Properties predicted by machine learning for materials that may not exist

* Mn8Ni23N (space group P4/mmm): ML-r2SCAN Fermi-level density of states 0.521 per eV per atom
* Ga2ZrO5 (space group No. 62): ML-r²SCAN, of the electrons alone, at long wavelengths birefringence 0.063
* Sc4Ba8Ta11ReO40 (space group No. 75): ML-r2SCAN Fermi-level density of states 0.106 per eV per atom
* CuAu2F8 (space group P21/c): ML-r²SCAN+U Debye temperature 207 K
* (SeH4)2Zn2O8 (space group No. 14): ML-r²SCAN+rVV10 shifted to the HSE06 gap Abbe no. 46.6
* ordered Ga0.5In0.5P (space group No. 160), Ni substitutional on Ga, at the allowed chemical potentials that minimize its formation energy: ML-r²SCAN with HSE06 band edges (remark: further charges may be stable) ΔE_f(q = -1) with the Fermi energy at the VBM 2.29 eV
* Cs2AgCuTe2 (space group No. 7): ML-r2SCAN energy separation to the next conduction band 0.30 eV
* RhPb2 on Si(001), with segregated B: ML-r²SCAN with HSE06 band edges (remark: this method failed a lab check) barrier height Φ_Bp 0.41 eV